Machine-learning estimates, not calculations

According to ML-predicted r²SCAN+rVV10, BeTe(111)B on top of Li₂S(111) has an interfacial work of separation of 0.73 J/m2.

According to ML-predicted r²SCAN+rVV10, Ia-3 Sc2O3(100) on Cmcm SnSe(010) has an interfacial work of separation of 0.78 J/m2.